{"formula": "V5NiAu4", "sg": "P4/mmm", "xc": "ML-DFT (r2SCAN)", "states at the Fermi level [per eV per atom]": 0.78}
{"formula": "amorphous hafnium aluminum oxynitride (Al/(Hf+Al) = 0.37, N/(N+O) = 0.42)", "xc": "ML-r²SCAN+rVV10", "remark": "a learned potential made the glass", "mean bond length [Å]": 2.044}